Rough figures, taken from calculations and perturbed at random.

Note on ML MoSe<sub>2</sub>/WSi<sub>2</sub>(110): energy per unit area to separate the interface into unrelaxed slabs with approximate r²SCAN+rVV10 is about 0.82 J/m².
The approximate DFT-r2SCAN number for the energy of the lowest-lying structure found with net charge -1 and pair distance 4.34 Å, referenced to the closest pair of a F<sub>O</sub>-Mg<sub>Hf</sub> pair in polar orthorhombic hafnium(IV) oxide (Pca2<sub>1</sub>, no. 29) is about 0.48 eV.
The association energy (neutral pair from neutral constituents, energy released on pairing) for an O<sub>N</sub>-F<sub>i</sub> pair in wurtzite gallium mononitride (P6<sub>3</sub>mc, no. 186) (remark: F_i can rearrange into a lower defect), according to approximate DFT-HSE06, is 3.57 eV.
The entry for a vacancy of Ga next to a vacancy of O in InGaZnO4 (P2/m, an ordered alloy) records the approximate DFT-r2SCAN metastable (+/0) level relative to the valence band maximum as -0.18 eV.
Approximate DFT-HSE06 association energy (F<sub>O</sub><sup>+</sup> + v<sub>Al</sub><sup>+</sup> -> (F<sub>O</sub>–v<sub>Al</sub>)<sup>2+</sup>, energy released on pairing) for a F<sub>O</sub>-v<sub>Al</sub> pair in alpha-aluminum(III) oxide (remark: the host may rearrange around F_O–v_Al(+2); the host may rearrange around v_Al(+1); v_Al can rearrange into a lower defect): 0.84 eV.
Property: (3+/2+) level relative to the valence band maximum; system: a Ca<sub>La</sub>-N<sub>O</sub> pair in rhombohedral lanthanum aluminium oxide; approximate PBE0 value: 1.23 eV.
